Estimated by a model fitted to DFT

Compound & Method & Remark & Ideal work of separation [J/m^2] \\
\hline
Pt₃Ge (211) covered by PdCoO₂ (011̄2) & ML-r²SCAN+rVV10 & - & 1.94 \\
Ti₂O (0001) covered by Nb₃Au (111) & ML-r²SCAN+rVV10 & - & 4.22 \\
NaH (100) covered by IrO₂ (100) & ML-r²SCAN+rVV10 & this method failed a lab check: work of separation & 0.89 \\
VB (001) covered by Hf₃Al₃C₅ (0001) & ML-r²SCAN+rVV10 & - & 3.91 \\